| compound | space group | case | method | defect formation energy [eV] |
|---|---|---|---|---|
| Sr6TaO8 | Fm-3m, #225 | neutral tantalum vacancy (V_{Ta}), Ta-rich | ML-DFT (r2SCAN) | 2.9 |
| CaCuN | P42/mmc | neutral N vacancy, N-rich | ML-DFT (r2SCAN) | 2.7 |
| Ge2O3 | P21/c, #14 | neutral oxygen vacancy (V_{O}), O-rich | ML-DFT (r2SCAN) | 3.9 |
| PTi4N3 | I-4m2, #119 | neutral nitrogen vacancy (V_{N}), N-rich | ML-DFT (r2SCAN) | 3.1 |
| Zr8O3N | P2/m, #10 | neutral oxygen vacancy (V_{O}), O-rich | ML-DFT (r2SCAN) | 5.8 |
| Cu3GaO6 | Ibca, #73 | neutral copper vacancy (V_{Cu}), Cu-rich | ML-DFT (r2SCAN) | 3.9 |
| Y2MgCo5B2 | C222, #21 | neutral boron vacancy (V_{B}), B-rich | ML-DFT (r2SCAN) | 2.0 |
| N2TeSe2 | C2/m, #12 | neutral nitrogen vacancy (V_{N}), N-rich | ML-r2SCAN+rVV10 | 1.3 |
| Si2OS3 | P-31m, #162 | neutral oxygen vacancy (V_{O}), O-rich | ML-DFT (r2SCAN) | 4.4 |
| MgAg5Al2 | Immm, #71 | neutral magnesium vacancy (V_{Mg}), Mg-rich | ML-DFT (r2SCAN) | 1.0 |
| NaLiNb3O3 | I-42d | neutral O vacancy, O-rich | ML-DFT (r2SCAN) | 5.8 |
| Mn2Ru | Cmcm, #63 | neutral ruthenium vacancy (V_{Ru}), Ru-rich | ML-DFT (r2SCAN) | 1.9 |
| Ag2ZnGeS4 | I-4, #82 | neutral sulfur vacancy (V_{S}), S-rich | ML-r2SCAN+rVV10 | 2.1 |
| BaCu2O(PO4)2 | C2, #5 | neutral barium vacancy (V_{Ba}), Ba-rich | ML-r2SCAN+U | 11.4 |
| Y12MoSO24 | P1, #1 | neutral yttrium vacancy (V_{Y}), Y-rich | ML-DFT (r2SCAN) | 12.5 |
| In5Sb3Te3 | Pmm2, #25 | neutral indium vacancy (V_{In}), In-rich | ML-r2SCAN+rVV10 | 1.8 |
| Ba8Mg36In15Bi12Ir5 | R3, #146 | neutral magnesium vacancy (V_{Mg}), Mg-rich | ML-DFT (r2SCAN) | 0.5 |
| Sc6Ir5Sn | Immm, #71 | neutral iridium vacancy (V_{Ir}), Ir-rich | ML-DFT (r2SCAN) | 1.4 |
| V3Si2O8 | Cmce, #64 | neutral vanadium vacancy (Vac_{V}), V-rich | ML-r2SCAN+U | 3.2 |
| Eu3SnO | Pm-3m | neutral O vacancy, O-rich | ML-DFT (r2SCAN) | 6.6 |
| BiTiLaO5 | P31, #144 | neutral oxygen vacancy (V_{O}), O-rich | ML-DFT (r2SCAN) | 4.0 |
| Os3Zn4Ge2 | C2 | neutral Os vacancy, Os-rich | ML-DFT (r2SCAN) | 0.4 |
| KCeAgS3 | Cmcm, #63 | neutral silver vacancy (V_{Ag}), Ag-rich | ML-DFT (r2SCAN) | 1.3 |
| CuCrO(AsO4) | C2/c | neutral O vacancy, O-rich | ML-DFT (r2SCAN) | 2.3 |
| GaPaO4 | P2/c, #13 | neutral oxygen vacancy (V_{O}), O-rich | ML-DFT (r2SCAN) | 5.1 |
| ScAl3O6 | P-1 | neutral Sc vacancy, Sc-rich | ML-DFT (r2SCAN) | 14.7 |
| MgRhCuCo | F-43m | neutral Rh vacancy, Rh-rich | ML-DFT (r2SCAN) | 1.0 |
| KAlW2O8 | R-3m, #166 | neutral tungsten vacancy (V_{W}), W-rich | ML-DFT (r2SCAN) | 12.9 |
| Ba5In4Te4S7 | Imm2, #44 | neutral tellurium vacancy (V_{Te}), Te-rich | ML-r2SCAN+rVV10 | 1.7 |
| Li2ZrN2 | P-3m1 | neutral N vacancy, N-rich | ML-DFT (r2SCAN) | 4.4 |
| Nb4MnGaSi2 | I4/mcm, #140 | neutral silicon vacancy (V_{Si}), Si-rich | ML-DFT (r2SCAN) | 3.5 |
| BaCu5In2 | Immm, #71 | neutral indium vacancy (V_{In}), In-rich | ML-DFT (r2SCAN) | 1.4 |